Estimated by a model fitted to DFT

* Zr$_{5}$Te$_{4}$(110) [I4/m]/Th(100) [Fm-3m] interface: ML-estimated r2SCAN+rVV10 ideal work of separation (W$_{sep}$) 1.5 J/m2